{"formula": "amorphous Si21.7Al7.5La5Sc1.4O64.3", "xc": "ML-r2SCAN meta-GGA", "remark": "a learned potential made the glass", "formation energy [eV/atom]": -3.1}
{"formula": "amorphous Ti15.7Si13.7Y4.8O65.9", "xc": "ML-r2SCAN meta-GGA", "remark": "a learned potential made the glass", "formation energy [eV/atom]": -3.1}
{"formula": "amorphous GeSbTe (atomic ratio Ge:Sb:Te = 25:8:67)", "xc": "ML-r2SCAN+D3", "remark": "a learned potential made the glass", "formation energy [eV/atom]": 0.1}
{"formula": "amorphous La–Si–O–N (24.4 at.% La, 16.9 at.% Si, 35.2 at.% O and 23.5 at.% N)", "xc": "ML-r2SCAN meta-GGA", "remark": "a learned potential made the glass", "formation energy [eV/atom]": -2.6}
{"formula": "amorphous Ge35As10Se38Te17", "xc": "ML-r2SCAN+D3", "remark": "a learned potential made the glass", "formation energy [eV/atom]": -0.1}
{"formula": "amorphous GaGeSiSe (atomic ratio Ga:Ge:Si:Se = 17:31:16:36)", "xc": "ML-r2SCAN+D3", "remark": "a learned potential made the glass", "formation energy [eV/atom]": -0.2}
{"formula": "amorphous GeSbSe (atomic ratio Ge:Sb:Se = 22:10:68)", "xc": "ML-r2SCAN+D3", "remark": "a learned potential made the glass", "formation energy [eV/atom]": -0.2}
{"formula": "amorphous S7Ga8Ge6Se79", "xc": "ML-r2SCAN+D3", "remark": "a learned potential made the glass", "formation energy [eV/atom]": -0.1}
{"formula": "amorphous AsSeS (atomic ratio As:Se:S = 42:17:41)", "xc": "ML-r2SCAN+D3", "remark": "a learned potential made the glass", "formation energy [eV/atom]": 0.0}
{"formula": "amorphous GaSiS (atomic ratio Ga:Si:S = 4:15:81)", "xc": "ML-r2SCAN+D3", "remark": "a learned potential made the glass", "formation energy [eV/atom]": -0.3}
{"formula": "amorphous Si69Ti25Ta6 oxynitride with 36% N", "xc": "ML-r2SCAN meta-GGA", "remark": "a learned potential made the glass", "formation energy [eV/atom]": -2.2}
{"formula": "amorphous Ge38Si10Se52", "xc": "ML-r2SCAN+D3", "remark": "a learned potential made the glass", "formation energy [eV/atom]": -0.2}
{"formula": "amorphous Al18Si14.5Mg5.7O61.8", "xc": "ML-r2SCAN meta-GGA", "remark": "a learned potential made the glass", "formation energy [eV/atom]": -3.0}
{"formula": "34.2Al2O3-53.7SiO2-12.1TiO2 glass (mol%)", "xc": "ML-r2SCAN meta-GGA", "remark": "a learned potential made the glass", "formation energy [eV/atom]": -3.0}
{"formula": "amorphous As27Sb15Se58", "xc": "ML-r2SCAN+D3", "remark": "a learned potential made the glass", "formation energy [eV/atom]": -0.1}
{"formula": "amorphous GaGeSiTe (atomic ratio Ga:Ge:Si:Te = 22:19:50:9)", "xc": "ML-r2SCAN+D3", "remark": "a learned potential made the glass", "formation energy [eV/atom]": -0.3}
{"formula": "amorphous Si27.9Al6.5O65.6", "xc": "ML-r2SCAN meta-GGA", "remark": "a learned potential made the glass", "formation energy [eV/atom]": -2.9}
{"formula": "amorphous Al–Ta–O–N (19.4 at.% Al, 15.8 at.% Ta, 57 at.% O and 7.8 at.% N)", "xc": "ML-r2SCAN meta-GGA", "remark": "a learned potential made the glass", "formation energy [eV/atom]": -2.8}
{"formula": "amorphous GaGeAsTe (atomic ratio Ga:Ge:As:Te = 12:25:34:29)", "xc": "ML-r2SCAN+D3", "remark": "a learned potential made the glass", "formation energy [eV/atom]": 0.0}
{"formula": "amorphous SiSbTeSe (atomic ratio Si:Sb:Te:Se = 10:33:46:11)", "xc": "ML-r2SCAN+D3", "remark": "a learned potential made the glass", "formation energy [eV/atom]": 0.0}
{"formula": "amorphous SiAsTeSe (atomic ratio Si:As:Te:Se = 10:38:43:9)", "xc": "ML-r2SCAN+D3", "remark": "a learned potential made the glass", "formation energy [eV/atom]": 0.1}
{"formula": "amorphous Ga10Sb8S82", "xc": "ML-r2SCAN+D3", "remark": "a learned potential made the glass", "formation energy [eV/atom]": -0.1}
{"formula": "amorphous GeAsSbSe (atomic ratio Ge:As:Sb:Se = 8:15:36:41)", "xc": "ML-r2SCAN+D3", "remark": "a learned potential made the glass", "formation energy [eV/atom]": -0.1}
{"formula": "amorphous Ge22.2Sr16.7O61.1", "xc": "ML-r2SCAN meta-GGA", "remark": "a learned potential made the glass", "formation energy [eV/atom]": -2.6}
{"formula": "amorphous GaSiSbTe (atomic ratio Ga:Si:Sb:Te = 11:24:25:40)", "xc": "ML-r2SCAN+D3", "remark": "a learned potential made the glass", "formation energy [eV/atom]": 0.0}
{"formula": "amorphous InAlGeS (atomic ratio In:Al:Ge:S = 12:8:17:63)", "xc": "ML-r2SCAN+D3", "remark": "a learned potential made the glass", "formation energy [eV/atom]": -0.6}
{"formula": "amorphous Ga18.4La14.6Sr8.8O58.2", "xc": "ML-r2SCAN meta-GGA", "remark": "a learned potential made the glass", "formation energy [eV/atom]": -2.9}
{"formula": "amorphous Mg–Si–Ta–O–N (23.2 at.% Mg, 15.6 at.% Si, 3.4 at.% Ta, 47.4 at.% O and 10.4 at.% N)", "xc": "ML-r2SCAN meta-GGA", "remark": "a learned potential made the glass", "formation energy [eV/atom]": -2.6}
{"formula": "amorphous Si30.6Sr4.2O65.3", "xc": "ML-r2SCAN meta-GGA", "remark": "a learned potential made the glass", "formation energy [eV/atom]": -3.0}
{"formula": "amorphous SiSe (atomic ratio Si:Se = 28:72)", "xc": "ML-r2SCAN+D3", "remark": "a learned potential made the glass", "formation energy [eV/atom]": -0.3}
{"formula": "amorphous Al41Si31Sc28 oxide", "xc": "ML-r2SCAN meta-GGA", "remark": "a learned potential made the glass", "formation energy [eV/atom]": -3.2}
{"formula": "amorphous La–Si–Ta–O–N (19.5 at.% La, 17.9 at.% Si, 2.4 at.% Ta, 39.2 at.% O and 21.1 at.% N)", "xc": "ML-r2SCAN meta-GGA", "remark": "a learned potential made the glass", "formation energy [eV/atom]": -2.6}